Estimates, from a fitted model

Columns: ML-estimated elastic constant C11 [GPa]; ML-estimated melting point [kelvin]; ML-estimated formation enthalpy [eV/atom]; ML-estimated volume per atom [Å³ per atom]; ML-estimated Debye temperature Θ_D [K]
Sr0.96Ca0.04IF, 64 1131 -3.10 26 192
Cr0.96V0.04, 354 2022 0.07 12.0 618
NdVMo, 142 1382 0.05 20 216
K3Ga20, 77 609 -0.13 22 260
NaNiCl3, 44.5 825 -1.44 22 229
Fe0.37S0.63, 276 1428 -0.54 14.0 584
Al0.09Cr1.91O3, 368 2391 -2.40 9.6 714
ScBr3, 39.2 1009 -1.99 30 165
Ga0.96Sn0.04, 85 432 -0.04 19.2 268
CsKCl2, 37.9 924 -2.28 35 176
Co0.95Fe0.05, 253 1662 0.01 11.2 449
GdGa7Fe7Ni2, 207 1339 -0.31 14.0 368
MoC0.9768Si0.0302, 597 2812 -0.20 10.4 737
YMn4Cr2Ge6, 254 1424 -0.30 14.7 480
Co0.75Rh0.25, 282 1661 -0.02 11.9 426
Ge0.9Mn0.1, 133 768 0.01 18.5 333
Ni0.27Pd0.73, 226 1603 -0.04 13.8 314
B2CRh2Tb, 288 2007 -0.61 12.2 371
Cd5Pt6B2, 218 1337 -0.35 15.6 221
Ca2CoH2Br4, 52 823 -1.51 22 201
Mg0.15Ti0.85Se2, 109 1353 -1.19 22 241
FePd4Pt5, 295 1668 -0.11 14.6 261
B6EuPb6S16, 55 1083 -0.68 22 206
Nb5SiB2, 431 2766 -0.70 14.1 559
Cs4Ti5O12, 114 1413 -2.99 17.5 314
Rb3PrTe2O9, 128 1570 -2.03 16.8 331
Zn0.74Fe0.18Mg0.08Al1.8308Gd0.1592O4, 286 1927 -3.07 9.9 697
Re0.52Fe0.48, 468 2230 -0.01 12.9 430
LiPCl6, 21.4 338 -1.06 24 205